Learned estimates of DFT results

With ML-DFT (r2SCAN), we obtain for amorphous Sc39S61 (remark: a learned potential made the glass) an εs of 19.3.
Calculations on CeSe2N in P21/m with ML-HSE06+D3 yield an estimated energy gap of 0.61 eV.